According to ML-r2SCAN+rVV10 with HSE06 band edges, Ge-site Sb in BaCu2GeSe4 in P3121, No. 152 (remark: further charges may be stable) has a (+1/0) donor level above the valence band of 0.88 eV. At the ML-r2SCAN+rVV10 with HSE06 band edges level, F on Se's site in RbAgSe4 in P212121 (remark: further charges may be stable) shows a (+1/0) donor level above the valence band of 0.46 eV. At the ML-r2SCAN with HSE06 band edges level, a Mo-on-N antisite defect in Ta4GaMo2N11 in P1, No. 1 (remark: further charges may be stable) shows a (+1/0) donor level above the valence band of 1.23 eV. At the ML-HSE06 level, a S vacancy defect in KSmS2 in R-3m, No. 166 (remark: further charges may be stable; 4f levels left out) shows a (+1/0) donor level above the valence band of 2.90 eV. According to ML-r2SCAN with HSE06 band edges, Au-site Fe in Au2O3 in Fdd2, No. 43 (remark: further charges may be stable) has a (+1/0) donor level above the valence band of 0.76 eV. At the ML-r2SCAN with HSE06 band edges level, B-site Si in Ba2Mg(BO3)2 in C2/m, No. 12 (remark: further charges may be stable) shows a (+1/0) donor level above the valence band of 3.72 eV. According to ML-HSE06, an As-on-Ga antisite defect in GaIn4As5 in Imm2, No. 44 (remark: further charges may be stable) has a (+1/0) donor level above the valence band of 0.46 eV. According to ML-HSE06, I on Te's site in BaCdTe4 in P-1 (remark: further charges may be stable) has a (+1/0) donor level above the valence band of 0.56 eV. According to ML-r2SCAN with HSE06 band edges, O-site F in GeO2 in P3121, No. 152 (remark: further charges may be stable) has a (+1/0) donor level above the valence band of 4.12 eV. According to ML-HSE06, S-site As in BaZrS3 in Pnma, No. 62 (remark: further charges may be stable) has a (+1/0) donor level above the valence band of 1.00 eV. According to ML-HSE06, S-site F in WSeS in P-6m2, No. 187 (remark: further charges may be stable) has a (+1/0) donor level above the valence band of 0.55 eV. According to ML-r2SCAN+rVV10 with HSE06 band edges, an As vacancy defect in BaIn4As4S in R3m, No. 160 (remark: further charges may be stable) has a (+1/0) donor level above the valence band of 0.59 eV. At the ML-HSE06 level, La on Sr's site in SrIn2O4 in Pnma (remark: further charges may be stable) shows a (+1/0) donor level above the valence band of 3.50 eV. At the ML-DD-RSH-CAM level, an interstitial H atom in CdUO4 in Pbcm, No. 57 (remark: further charges may be stable) shows a (+1/0) donor level above the valence band of 2.49 eV. At the ML-r2SCAN+rVV10 with HSE06 band edges level, Se-site As in HfSe3 in P21/m, No. 11 (remark: further charges may be stable) shows a (+1/0) donor level above the valence band of 0.10 eV. At the ML-HSE06 level, a Te-on-Zn antisite defect in Zn3TeS2 in Cc, No. 9 (remark: further charges may be stable) shows a (+1/0) donor level above the valence band of 1.03 eV. At the ML-HSE06 level, Cl on O's site in CdV2O6 in C2/m (remark: further charges may be stable) shows a (+1/0) donor level above the valence band of 2.02 eV. According to ML-r2SCAN+rVV10 with HSE06 band edges, Zn-site vanadium in Zn4Te3Se in P-43m, No. 215 (remark: further charges may be stable) has a (+1/0) donor level above the valence band of 0.76 eV. At the ML-r2SCAN+rVV10 with HSE06 band edges level, Si-site Nb in Si2Te3O in Cm, No. 8 (remark: further charges may be stable) shows a (+1/0) donor level above the valence band of 0.56 eV. At the ML-HSE06 level, an interstitial H atom in NaLi5MgTe4 in P21/m, No. 11 (remark: further charges may be stable) shows a (+1/0) donor level above the valence band of 1.24 eV. According to ML-HSE06, O-site Cl in Sn3GeO8 in Immm, No. 71 (remark: further charges may be stable) has a (+1/0) donor level above the valence band of 2.87 eV. At the ML-r2SCAN with HSE06 band edges level, F on O's site in Ca4Mg2Zr3O12 in Cc (remark: further charges may be stable) shows a (+1/0) donor level above the valence band of 5.12 eV. According to ML-r2SCAN+rVV10 with HSE06 band edges, an interstitial H atom in Nb2Se9 in P-1, No. 2 (remark: further charges may be stable) has a (+1/0) donor level above the valence band of 0.32 eV. According to ML-HSE06, Si-site Al in Ag10Si4O13 in P-1, No. 2 (remark: further charges may be stable) has a (+1/0) donor level above the valence band of 0.05 eV. At the ML-HSE06 level, O-site F in MgZn7O8 in P3m1, No. 156 (remark: further charges may be stable) shows a (+1/0) donor level above the valence band of 2.79 eV. According to ML-r2SCAN+rVV10 with HSE06 band edges, a Te-on-Be antisite defect in Be2Zn2TeSe2S in P2, No. 3 (remark: further charges may be stable) has a (+1/0) donor level above the valence band of 0.96 eV. At the ML-DD-RSH-CAM level, Se on Sn's site in Pt2SnSe6 in C2/m (remark: further charges may be stable) shows a (+1/0) donor level above the valence band of 0.09 eV. According to ML-HSE06, Se-site I in Ag2PSe3 in P212121, No. 19 (remark: further charges may be stable) has a (+1/0) donor level above the valence band of 0.79 eV. According to ML-HSE06, a Ga vacancy defect in Ga3BN4 in P-43m, No. 215 (remark: further charges may be stable) has a (+1/0) donor level above the valence band of 1.28 eV. At the ML-HSE06 level, a S-on-Cd antisite defect in Cd4SSe3 in P-43m, No. 215 (remark: further charges may be stable) shows a (+1/0) donor level above the valence band of 0.48 eV. According to ML-HSE06, Se-site P in In3AsSe3 in Cm, No. 8 (remark: further charges may be stable) has a (+1/0) donor level above the valence band of 0.29 eV. According to ML-r2SCAN with HSE06 band edges, Cl on O's site in Li2ScIO6 in R3 (remark: further charges may be stable) has a (+1/0) donor level above the valence band of 3.25 eV.